A fitted model's guesses for real and hypothetical materials

The (11-2) surface of LiAgSb2Se4 [P21/m] (from the bulk band edges) was studied in ML-HSE, where its ionization potential (IP) equals 5.2 eV.
The (01-1) surface of Tb2TiO5 [P-1] (from the bulk band edges) was studied in ML-r²SCAN (remark: 4f levels left out), where its ionization potential (IP) equals 6.6 eV.
The (101) surface of Ba3AlHO4 [I4/mcm] (from the bulk band edges) was studied in ML-HSE, where its ionization potential (IP) equals 5.0 eV.
Within ML-r²SCAN, the (10-12) surface of NaCuZnF6 [P-31c] (from the bulk band edges) is found to have an ionization potential (IP) of 9.0 eV.
Within ML-r²SCAN+rVV10, the (10-2) surface of Mg(NO3)2·2H2O [P21/c] (from the bulk band edges) is found to have an ionization potential (IP) of 7.8 eV.
The (010) surface of Sr2CaTeO6 [P21/c] (from the bulk band edges) was studied in ML-HSE, where its ionization potential (IP) equals 7.5 eV.
Within ML-r²SCAN, the (1-10) surface of Li5Mg3GeN5 [P1] (from the bulk band edges) is found to have an ionization potential (IP) of 3.7 eV.
The (010) surface of SrZnNiO3 [Cmcm] (from the bulk band edges) was studied in ML-r²SCAN, where its ionization potential (IP) equals 3.4 eV.
Within ML-HSE, the (031) surface of Mg25SnSe27 [Imm2] (from the bulk band edges) is found to have an ionization potential (IP) of 6.0 eV.
The (001) surface of ordered Mg0.6Hg0.4Se [I-4m2] (from the bulk band edges) was studied in ML-HSE, where its ionization potential (IP) equals 6.1 eV.
The (100) surface of Li3AsO4 [Pnma] (from the bulk band edges) was studied in ML-HSE, where its ionization potential (IP) equals 7.5 eV.
Within ML-r²SCAN, the (12-32) surface of NaNdS2 [R-3m] (from the bulk band edges) (remark: 4f levels left out) is found to have an ionization potential (IP) of 5.4 eV.